| Crystal | Space group | Theory | Remark | Predicted band gap [eV] |
|---|---|---|---|---|
| Sc4SiRh3 | P4/mmm | ML-r2SCAN | - | 0.00 |
| Hf6Ti6WCNO | C2/m | ML-r2SCAN | - | 0.00 |
| CeV5O14 (cerium vanadium oxide) | P1 | ML-r2SCAN+U | - | 0.41 |
| Zn3Ga7Ge3N13 | P6_3 | ML-r2SCAN | - | 1.87 |
| Sc2Ta4NiMo6Pt | Cm | ML-r2SCAN | - | 0.00 |
| C7H12O10SZn | Cc | ML-r2SCAN+rVV10 | - | 3.54 |
| SbIrAl2 | Fm-3m | ML-r2SCAN | - | 0.00 |
| Cs2Sc2HfSe6 | C2/m | ML-r2SCAN+rVV10 | - | 1.50 |
| Sm2MgPdO6 (samarium magnesium palladium oxide) | P2_1/c | ML-r2SCAN | 4f levels left out | 2.19 |
| Cr2CF | I4_1/amd | ML-PBEsol | - | 0.00 |
| CoFe2In3GaO10 | R3m | ML-r2SCAN+U | - | 1.61 |
| TlHf2V3O12 (thallium hafnium vanadium oxide) | R-3c | ML-SCAN | - | 3.38 |